| Formula | Space group | System | Theory | Energy of occupied surface states above the valence band maximum [eV] |
|---|---|---|---|---|
| AuGa3O6 | P4/mbm, #127 | (201) facet | ML-r²SCAN | 0.402 |